Pd3P2S8(0001) [P-3m1] covered by Si2N2O(100) [Cmc21] was studied in ML-r²SCAN+rVV10 with HSE06 band edges, where its E_v(Si2N2O) - E_v(Pd3P2S8) equals -1.93 eV.

the ZrO2/Be3Ir interface, with 4.5 interfacial O atoms per nm² was studied in ML-r2SCAN (remark: a learned potential made the glass), where its work of adhesion W_ad for rigid separation equals 4.28 J/m^2.